Machine-learning estimates, not calculations

4H-SiC, Ag–S complex (AgSi–SSi) by ML-HSE06 -> association energy for Ag_Si′ + S_Si•• -> (Ag_Si-S_Si)• (positive = bound) 1.44 eV
HfO₂ (Pca2₁), F–Sn complex (FO–SnHf) by ML-HSE06 -> association energy for F_O• + Sn_Hf′′ -> (F_O-Sn_Hf)′ (positive = bound) 0.83 eV
theta-Al₂O₃, Ga–Ni complex (GaAl–NiAl) by ML-estimated HSE06 -> association energy for Ga_Al× + Ni_Al× -> (Ga_Al-Ni_Al)× (positive = bound) -0.06 eV